crystal & space group & functional & bulk elastic modulus [GPa] \\
\hline
K$_{2}$ZnCoF$_{6}$ & #152 & ML-r²SCAN+U & 72 \\
Cs$_{4}$CaI$_{6}$ & #167 & ML-r²SCAN+rVV10 & 12 \\
Ti$_{3}$V$_{4}$N$_{8}$ & #53 & ML-r²SCAN & 284 \\
Cu8Zn2Ga & C2/m & ML-r²SCAN & 146 \\
Rb$_{2}$AcBiSe$_{4}$ & #31 & ML-r²SCAN+rVV10 & 27 \\
CaSc4Al5 & P4/mmm & ML-r²SCAN & 69 \\
ThZr$_{2}$N$_{4}$ & #62 & ML-r²SCAN & 200 \\
CaEuAuBi & #216 & ML-r²SCAN+rVV10 & 48 \\
Ca$_{2}$PdSb$_{2}$ & #12 & ML-r²SCAN & 55 \\
AuNbCr$_{4}$ & #216 & ML-r²SCAN & 191 \\
Ca3AgBiSe4S & P4/mmm & ML-r²SCAN+rVV10 & 57 \\
LaTa$_{2}$O$_{6}$ & #155 & ML-r²SCAN & 190 \\
TiGaSnBN$_{2}$O$_{3}$ & #149 & ML-r²SCAN & 56 \\
BaY$_{2}$Ge$_{3}$O$_{10}$ & #11 & ML-r²SCAN & 86 \\
AcHf$_{2}$N$_{3}$ & #87 & ML-r²SCAN & 174 \\
Sc3NiSi3 & Pnma & ML-r²SCAN & 115 \\
Nb$_{6}$CrCo$_{2}$H$_{6}$ & #160 & ML-PBEsol & 210 \\
Ag$_{3}$CrO$_{4}$Cl & #215 & ML-r²SCAN & 64 \\
C$_{26}$H$_{22}$Bi$_{2}$Br$_{6}$O$_{4}$ & #2 & ML-r²SCAN+rVV10 & 13 \\
GeIr$_{2}$O$_{6}$ & #113 & ML-r²SCAN & 283 \\
Y$_{3}$CdIn$_{3}$Pt$_{4}$Rh & #139 & ML-r²SCAN & 119 \\
Li$_{2}$AcPuO$_{6}$ & #148 & ML-r²SCAN & 89 \\
Sr$_{2}$Ga$_{2}$O$_{5}$ & #14 & ML-r²SCAN & 81 \\
PtPdAl & P4/nmm & ML-r²SCAN & 191 \\
LaBi$_{2}$Co$_{2}$ & #139 & ML-PBEsol & 86 \\
Ti$_{3}$AuSb$_{5}$ & #11 & ML-r²SCAN+rVV10 & 93 \\
Ca$_{2}$Sc$_{3}$Ti$_{2}$BO$_{12}$ & #2 & ML-r²SCAN & 146 \\
Ag$_{2}$HgSiSe$_{4}$ & #121 & ML-r²SCAN & 53 \\
CsKSn$_{2}$P$_{2}$O$_{10}$ & #2 & ML-r²SCAN & 63 \\
Tl$_{3}$H$_{4}$CN$_{8}$O$_{24}$ & #14 & ML-r²SCAN+rVV10 & 23 \\
La$_{2}$Mn$_{2}$Sn$_{2}$C & #42 & ML-r²SCAN & 68 \\
MgHgAl$_{4}$As$_{4}$Te$_{2}$ & #2 & ML-r²SCAN & 57 \\